Surrogate-model predictions

Calculations on La on Mo's site next to P on S's site in 2H-MoS2 in P63/mmc with ML-predicted HSE06 (remark: shallow levels aren't counted) yield a location of ε(+1/0) above the valence band edge of 0.09 eV.

With estimated HSE06, we obtain for one F atom in place of a host O atom directly beside substitutional Fe on the Ge site in quartz-type GeO2 a pair binding energy (F_O(+1) + Fe_Ge(+1) → F_O–Fe_Ge(+2)) of -0.28 eV.

Calculations on the +3 state of diffusing Co interstitials in ZrO2 (monoclinic) with ML-estimated HSE06 yield a migration barrier of 3.11 eV.

With ML-predicted HSE06, we obtain for Ta on Ga's site next to Zr on Ga's site in cubic GaAs a binding energy (positive if they attract) (Fermi level at the conduction band's bottom) of 0.18 eV.

Calculations on La at a site normally held by Al next to substitutional Ga on the O site in alpha-Al2O3 with surrogate HSE06 yield a charge-conserving binding energy for Ga_O(-1) + La_Al(0) → Ga_O–La_Al(-1) of 0.72 eV.

With ML-estimated HSE06, we obtain for the nearest-neighbour configuration of the B-on-Si substitution and Ru occupying one Si site in silicon a pair binding energy at total charge +1 of 0.8 eV.

Calculations on Fe on Al's site next to Hf on Al's site in wurtzite AlN in P63mc with ML-HSE06 (remark: shallow levels aren't counted) yield a ε(0/-1) − E_V of 5.11 eV.

With ML-estimated HSE06, we obtain for a complex of the Ta_Hf substitutional defect and P at a site normally held by O at nearest-neighbour separation in monoclinic HfO2 (remark: shallow levels aren't counted) a location of ε(+8/+6) above the valence band edge of 0.98 eV.

With ML-estimated HSE06, we obtain for interstitial Mn next to interstitial N in wurtzite GaN (remark: shallow levels aren't counted) a transition level above valence band (+3/+2) of 0.51 eV.

Calculations on Te at an O site next to a C_i interstitial in monoclinic Ga2O3 with ML-HSE06 (remark: shallow levels aren't counted) yield a ε(+6/+4) above the valence band maximum of 0.41 eV.

With ML-predicted HSE06, we obtain for a complex of Ti in place of one Zn atom and a Zn interstitial in wurtzite ZnO in P63mc (remark: shallow levels aren't counted) a ε(+3/+2) referenced to the valence band edge of 1.72 eV.

Calculations on a complex of one C atom in place of a host O atom and Cl at an interstitial site at nearest-neighbour separation in bixbyite In2O3 with ML-predicted HSE06 (remark: shallow levels aren't counted) yield a transition level above valence band (+3/+1) of 2.27 eV.

With estimated HSE06, we obtain for the oxygen vacancy paired with the oxygen vacancy in hafnon, HfSiO4 a stabilization energy of the pair in v_O(-2) + v_O(0) → v_O–v_O(-2) of 0.88 eV.

Calculations on a nearest-neighbor pair of Sc replacing a Si atom and substitutional Cl on the C sublattice in 4H-SiC with ML-predicted HSE06 yield a pair binding energy for a Fermi level at mid-gap of 2.28 eV.

With ML-HSE06, we obtain for the interstitial Ga atom in charge state 0 in SiO2 in P3221 (α-quartz) a migration enthalpy of 0.49 eV.

With ML-estimated HSE06, we obtain for one Zr atom in place of a host Sr atom in the first coordination shell of the V_Ti defect in tetragonal SrTiO3 a stabilization energy of the pair in Zr_Sr(+2) + v_Ti(-4) → Zr_Sr–v_Ti(-2) of 0.62 eV.

Calculations on the 1NN complex of H at an interstitial site with the Cl interstitial in rock-salt MgO with ML-predicted HSE06 yield a binding energy of the complex formed via Cl_i(0) + H_i(+1) → Cl_i–H_i(+1) of 0.63 eV.

With estimated HSE06, we obtain for the C_i-Co_i complex in 2H-WSe2 (remark: shallow levels aren't counted) a depth of the +3/+2 level below the CBM of 1.26 eV.

With ML-estimated HSE06, we obtain for Mn on the Ga sublattice immediately neighbouring Zn occupying one Ga site in zinc-blende GaSb a binding energy (positive if they attract) (Fermi level at the valence band's top) of 0.09 eV.

With ML-predicted HSE06, we obtain for one Ga atom in place of a host C atom as a nearest neighbour of Si occupying one C site in diamond a binding energy of the -1 complex of -2.82 eV.

With ML-predicted HSE06, we obtain for a complex of a P_O substitution and Zn substituting for Si in ZrSiO4 in I41/amd a binding energy (positive if they attract) (P_O(-1) + Zn_Si(-2) → P_O–Zn_Si(-3)) of -0.67 eV.

Calculations on the Nb-on-Si substitution next to one H atom in an interstitial position in zinc-blende SiGe in F-43m (an ordered alloy) with ML-HSE06 yield a binding energy (positive if they attract) (between neutral defects) of 1.18 eV.

Calculations on a complex of substitutional tellurium on the oxygen sublattice and an yttrium atom occupying a lanthanum site in hexagonal La2O3 in P-3m1 with ML-HSE06 yield a charge-conserving binding energy for Te_O(+2) + Y_La(0) → Te_O–Y_La(+2) of 0.61 eV.

With ML-HSE06, we obtain for interstitially diffusing Fe in charge state +3 in Cu2O (cuprite) a rate-limiting migration barrier of 0.63 eV.

With estimated HSE06, we obtain for the I_O-Sn_Y complex in bixbyite Y2O3 a stabilization energy of the pair in I_O(+3) + Sn_Y(+1) → I_O–Sn_Y(+4) of -0.28 eV.

Calculations on the As_Co–V_Co complex in Co in P63/mmc (hcp) with ML-predicted r2SCAN yield a migration energy of 0.79 eV.

Calculations on the Y-on-Al substitution paired with Ge on the La sublattice at nearest-neighbour distance in rhombohedral LaAlO3 with surrogate HSE06 yield an energy released by the reaction Ge_La(-3) + Y_Al(0) → Ge_La–Y_Al(-3) of 0.52 eV.

Calculations on the K_In-Si_In complex in crystalline InGaZnO4, with Ga and Zn ordered in rows with ML-estimated HSE06 (remark: shallow levels aren't counted) yield a 0/-1 level relative to the VBM of 0.94 eV.

With estimated HSE06, we obtain for Sb(i), q = +3 in SnO in P4/nmm (tetragonal) an activation energy for migration of 1.14 eV.

With surrogate HSE06, we obtain for the Ga_B-Mo_B complex in BN in F-43m a binding energy (attraction positive) for Ga_B(0) + Mo_B(+3) → Ga_B–Mo_B(+3) of 0.03 eV.

With ML-estimated HSE06, we obtain for Sn on the Ti sublattice paired with interstitial Li at nearest-neighbour distance in anatase TiO2 a binding energy associated with Sn_Ti(0) + Li_i(+1) → Sn_Ti–Li_i(+1) of 0 eV.

With ML-estimated HSE06, we obtain for B substituting for Zr with one Ge atom in place of a host Zr atom as its nearest neighbour in Hf0.5Zr0.5O2 in hafnia's polar orthorhombic form, with Hf and Zr in alternate (001) planes (remark: shallow levels aren't counted) a +1/0 level, VBM-referenced of 0.93 eV.